Machine-learning estimates, not calculations

LiTaO3 (R3c), As migration by the interstitial mechanism, rhombohedral, charge +5
functional: ML-r2SCAN
migration enthalpy: 3.34 eV

HfO2, B in interstitial configuration in the -1 charge state, monoclinic
functional: ML-r2SCAN
energy barrier for diffusion (excluding formation): 1.88 eV

Cu2O (Pn-3m), diffusing Sb interstitials in the -1 charge state, cuprite
functional: ML-predicted r2SCAN
migration energy: 0.53 eV

CaF2 (Fm-3m), Hf interstitial with charge +4, fluorite-type
functional: ML-HSE06
long-range migration barrier: 2.93 eV

WC-type TaN, Pd substituting N and migrating via a N vacancy
functional: ML-r2SCAN
kinetic barrier to long-range diffusion: 4.71 eV

ZrSiO4 (I41/amd), interstitial hafnium diffusion, zircon-type, charge +4
functional: ML-r2SCAN
kinetic barrier to long-range diffusion: 1.14 eV

Si2N2O (Cmc21), Ta interstitial carrying total charge +3, orthorhombic
functional: ML-predicted r2SCAN
kinetic barrier to long-range diffusion: 1.27 eV

GaSb (F-43m), Hf_Ga–V_Ga pair with charge -1, zinc-blende
functional: ML-estimated r2SCAN
kinetic barrier to long-range diffusion: 1.85 eV

monoclinic ZrO2, Sb atom at an interstitial site with charge +3
functional: surrogate HSE06
activation energy for migration: 2.42 eV

ZnTe (F-43m), Nb_Zn bound to a nearest-neighbour Zn vacancy carrying total charge -1, zinc-blende
functional: surrogate HSE06
activation energy for migration: 1.6 eV

SnO2 (P42/mnm), Br migration by the vacancy mechanism, rutile, on O's site, paired with a vacancy of O, charge +3
functional: surrogate r2SCAN
migration barrier: 2.23 eV

ZnS (F-43m), Li hopping via vacancies, zinc-blende, on Zn's site, paired with a vacancy of Zn, charge -3
functional: surrogate HSE06
diffusion barrier: 1.19 eV

Al2O3, +1 state of interstitial Sb atoms, θ-phase
functional: surrogate r2SCAN
migration barrier: 0.55 eV

Y2O3, -1 state of diffusing Ga interstitials, bixbyite
functional: ML-estimated r2SCAN
kinetic barrier to long-range diffusion: 1.03 eV

rhombohedral LaAlO3, Mo_i in charge state +6
functional: ML-r2SCAN
rate-limiting migration barrier: 3.61 eV

GeO2 (P42/mnm), Br_O–V_O pair carrying total charge +1, rutile
functional: estimated r2SCAN
migration barrier: 3.72 eV

GaP (F-43m), interstitial I atoms in the +1 charge state, zinc-blende
functional: surrogate HSE06
migration enthalpy: 1.31 eV

4H-SiC, As interstitial [+2]
functional: surrogate r2SCAN
activation energy for migration: 2.37 eV

MgO, B_Mg–V_Mg complex in the -1 charge state, rock-salt
functional: ML-r2SCAN
migration barrier: 2.1 eV

CdTe (F-43m), zirconium migration by the interstitial mechanism, zinc-blende, charge +2
functional: ML-HSE06
migration enthalpy: 1.29 eV

orthorhombic YF3, interstitial I atoms with charge -1
functional: estimated r2SCAN
migration barrier: 0.9 eV

C (Fd-3m), interstitial B diffusion, diamond-cubic, charge 0
functional: ML-predicted HSE06
energy barrier for diffusion (excluding formation): 1.43 eV

TiC (Fm-3m), vacancy-mediated zinc diffusion, rock-salt, on Ti's site, paired with a vacancy of Ti
functional: surrogate r2SCAN
diffusion barrier: 4.8 eV

β-Si3N4, interstitial Y atoms, q = +3
functional: surrogate r2SCAN
activation energy for migration: 0.28 eV

NiSi2 (Fm-3m), In migration by the vacancy mechanism, fluorite-type, on Si's site, paired with a vacancy of Si
functional: ML-estimated r2SCAN
kinetic barrier to long-range diffusion: 1.8 eV

bixbyite Sc2O3, S_O–V_O pair, q = +2
functional: surrogate r2SCAN
activation energy for migration: 1.8 eV

Ga2O3 (C2/m), Cd_Ga + V_Ga complex, q = -4, β-phase
functional: ML-r2SCAN
migration barrier: 2.09 eV

Mo (Im-3m), Se(Mo) diffusing via V(Mo), bcc
functional: surrogate r2SCAN
migration barrier: 1.62 eV

SiGe (F-43m), Se migration by the interstitial mechanism, ordered zinc-blende, charge 0
functional: surrogate HSE06
activation energy for migration: 1.6 eV

Si (Fd-3m), migration of interstitial beryllium, diamond-cubic, charge 0
functional: ML-predicted r2SCAN
long-range migration barrier: 0.6 eV

SiO2 (P3221), Y migration by the interstitial mechanism, α-quartz, charge +3
functional: estimated HSE06
migration barrier: 0.55 eV

AlAs, Ge interstitial in charge state +2, zinc-blende
functional: surrogate r2SCAN
migration barrier: 1.32 eV